- Ca2SrFe6Si6 (I4/mmm): ML-r²SCAN largest spin moment within a sphere 2.3 μB
- K2LiBiCl6 (P21): ML-HSE06 birefringence 0.04